# Neural-network predictions for possibly hypothetical materials

With ML-r2SCAN+rVV10, we obtain for silver bismuth bromide (Ag3BiBr6) (P21/c) an electron effective mass m* of 1.0 mₑ.
Calculations on the (401) surface plane of copper molybdenum telluride (CuMo6Te6) (C2/m) with ML-r2SCAN+rVV10 yield a surface formation energy of 0.3 J m⁻².
With ML-HSE, we obtain for C9H17NO6 (P21) a predicted E_gap of 6.5 eV.
With ML-r2SCAN with HSE06 band edges, we obtain for Sr on P's site in SrMn2AsP (I4mm) (in the growth that favours it most) (remark: further charges may be stable) a formation energy (EF = Eg/2) of 3.4 eV.
Calculations on Sn3Ga6CdZn2P12 (I-4) with ML-r²SCAN yield an ε_inf of 10.
Calculations on the Pm-3m TmIn3(100)/Immm LiC(112) interface, fit 4 with ML-r2SCAN+rVV10 (remark: this method failed a lab check) yield a work of separation of 0.9 J m⁻².
With ML-HSE, we obtain for Sb on Sn's site in Sn7GeO16 (Immm) (remark: further charges may be stable) a (0/-1) defect level above the top of the valence band of 3.3 eV.
With ML-HSE, we obtain for Sn3Rb12K12GeI32 (R-3m) a predicted E_gap of 2.9 eV.
With ML-r2SCAN+rVV10 with HSE06 band edges, we obtain for Immm RbO(011)/F-43m ZnS(110) a valence band offset Ev(RbO) − Ev(ZnS) of 2.7 eV.
With ML-r2SCAN+rVV10, we obtain for amorphous Nb36Te54S10 (remark: a learned potential made the glass) a formation energy per atom of -0.4 eV atom⁻¹.
Calculations on the (20-1) surface plane of GdAsO4 (Cm) with ML-r²SCAN yield an E_vac − E_VBM of 7.4 eV.
With ML-HSE, we obtain for amorphous As30Si13S57 (remark: a learned potential made the glass) a predicted bandgap without tail states of 2.9 eV.
With ML-r2SCAN+rVV10 with HSE06 band edges, we obtain for monolayer PtSe2 on Sb(01-12) (remark: this method failed a lab check) a barrier height ΦBn of 0.6 eV.
With ML-r2SCAN+rVV10, we obtain for the Ba-Au-Bi compound BaAu6Bi2 (Immm) a formation enthalpy of -0.2 eV atom⁻¹.
Calculations on LiBaNi(AsO4)2 (P1) with ML-r2SCAN+U and HSE06 yield an ε_inf of 3.4.
With ML-r²SCAN, we obtain for amorphous SiGaYOxNy (Si:Ga:Y = 50:28:22, O:N = 82:18) (remark: a learned potential made the glass) an ε(0) of 10.
With ML-r2SCAN on a learned potential's paths, we obtain for Va_Gd migration in Gd5Si4HO16 (Fdd2) (ion charge: 2, path: the easiest) a migration barrier Em of 2.7 eV.
Calculations on the (100) surface of Ba7Y10Al10Ge9 (I-4m2) with ML-r²SCAN yield a workfunction of 3.1 eV.
Calculations on Tl2SiS4 (Pbca) with ML-r²SCAN yield a shear modulus μ of 8 GPa.
Calculations on Mg12SiSn3Ge2 (P1) with ML-r²SCAN (remark: without LO-TO splitting) yield a highest-frequency Γ mode without LO–TO splitting of 301 cm-1.
With ML-r2SCAN+rVV10 with HSE06 band edges, we obtain for a P6422 TaSi2(0001)/R-3m B6As(01-12) Schottky contact (remark: this method failed a lab check) a barrier height ΦBn of 1.4 eV.
With ML-r2SCAN, quasi-harmonic to first order, we obtain for ZnGa2S4 (I-4) an αV/3 at 300 K (r2SCAN) of 8 ppm/K.
With ML-r²SCAN, we obtain for the P impurity in Pd at T = 650 K a ΔG_seg (bulk → GB) of -1.3 eV.
Calculations on the R-3m Bi(0001)/Pnma P2O5(100) interface with ML-r2SCAN+rVV10 (remark: this method failed a lab check) yield a work of separation of 0.1 J m⁻².
With ML-r2SCAN+U, we obtain for GaAlV4O8 (I-4m2) an electron effective mass m* of 4 mₑ.
Calculations on ScLaO2Te (P21/m) with ML-r²SCAN (remark: without LO-TO splitting) yield a highest-frequency Γ mode without LO–TO splitting of 548 cm-1.
Calculations on the K-Cu-Ni-Au compound KCu2Ni2Au (R-3m) with ML-r2SCAN+rVV10 yield a bulk modulus B0 of 67 GPa.
Calculations on Cl at the O position (ClO) in magnesium cadmium oxide (Mg5CdO6) (C2/m) with ML-HSE (remark: further charges may be stable) yield a (+1/0) defect level above the top of the valence band of 4.6 eV.
Calculations on the interface of ZnTe with ZnSeTe (50% Te), (001) orientation, at the in-plane lattice constant of Zn0.625Cd0.375Se with ML-HSE06 + spin-orbit coupling (remark: this method failed a lab check) yield a conduction band offset Ec(ZnSe0.5Te0.5) − Ec(ZnTe) of -0.5 eV.
With ML-r²SCAN, we obtain for the (101) surface plane of Ca-Sc-Zn compound CaSc2Zn9 (Pmmm) a r²SCAN adsorption energy of F of -2.4 eV.
Calculations on amorphous Sr0.59Y0.26Ta0.15O1.355 with ML-r²SCAN (remark: a learned potential made the glass) yield a formation energy per atom of -3.1 eV atom⁻¹.
Calculations on Si at the Ge position (SiGe) in GeTe (R3m) with ML-r2SCAN+rVV10 with HSE06 band edges (remark: further charges may be stable) yield a (0/-1) defect level above the top of the valence band of 0.5 eV.